Task: estimate the ML-r²SCAN + spin-orbit coupling result for K2MgCeSe4 (space group P2/m).
Answer: conduction-band spin-splitting coefficient α 0.0000 eV Å